ML estimates for real and hypothetical materials (not simulated directly)

compound & theory & energy per unit area to separate the interface into unrelaxed slabs [J m⁻²] \\
\hline
1L BiOI contacted by TiSe$_{2}$ & ML-r2SCAN+rVV10 & 0.2 \\
1L α-In$_{2}$Se$_{3}$ (tetrahedral In down) contacted by Y (0001) & ML-r2SCAN+rVV10 & 5.8 \\